A fitted model's guesses for possibly hypothetical materials.

compound  space group  system  method  remark  result
LaNbO4(110) [C2/c]/Ba3As14(010) [P21/c] heterojunction  -  -  ML-r2SCAN+rVV10 with HSE06 band edges  -  valence offset (film less substrate) -1.92 eV
Au2Ga11Al14Sc4(11-20)  No. 156  -  ML-r2SCAN meta-GGA  -  surface energy 0.94 J/m²
glassy Si0.43Ba0.33B0.24O1.147N0.269  -  -  ML-r2SCAN+rVV10  a learned potential made the glass  formation energy -2.66 eV/atom
1L-SnSe2 on a NiTe2 electrode  -  -  ML-r2SCAN+rVV10 with HSE06 band edges  this method failed a lab check  electron barrier 0.16 eV
In2AgSm  No. 63  -  ML-r2SCAN, quasi-harmonic to first order  -  mean linear thermal expansion at 300 K by r2SCAN 17.0 10⁻⁶/K
Sc4NS2  No. 65  neutral vacancy on the N sublattice, N-rich  ML-r2SCAN meta-GGA  -  formation energy 4.43 eV
ReTiCa2O6  No. 14  -  ML-r2SCAN and r2SCAN+rVV10  -  electronic permittivity 7.81
LaH2(111) [Fm-3m]/LaAlO3(110) [Pm-3m] stack  -  -  ML-r2SCAN+rVV10 with HSE06 band edges  this method failed a lab check  electron barrier 0.40 eV
Ba3Bi2O6  I4/mmm  -  ML-r2SCAN+rVV10, quasi-harmonic to first order  -  mean linear thermal expansion at 300 K by r2SCAN 14.8 10⁻⁶/K
Se2SF12  I-42d  -  ML-r2SCAN+rVV10  -  hole mass 9.0 m_e
amorphous SiO2/HfO2 with an oxide layer of 75% Yb and 25% B  -  -  ML-r2SCAN meta-GGA  a learned potential made the glass; this method failed a lab check; the HfO2 is largely crystalline  threshold shift -0.228 V
NiGe(001) [Pnma] with a Cu3Au(111) [Pm-3m] overlayer  -  -  ML-r2SCAN+rVV10  this method failed a lab check  work of separation 2.52 J/m²
PtTiGe  No. 216  Ni in an interstitial position, in the growth that favours it most  ML-r2SCAN with HSE06 band edges  further charges may be stable  formation energy with Fermi level in mid gap 2.01 eV
ZnSiN2(010) [Pna21]/Ca4P2O(001) [I4/mmm] heterojunction  -  -  ML-r2SCAN+rVV10 with HSE06 band edges  -  valence offset (film less substrate) -1.70 eV
Sc2Fe3Ir  R-3m  (01-12) surface  ML-r2SCAN meta-GGA  -  surface energy 2.21 J/m²
Ag3Nb3O12Ac2(11-21)  No. 189  from the bulk band edges  ML-HSE06 hybrid DFT  -  ionization potential 6.31 eV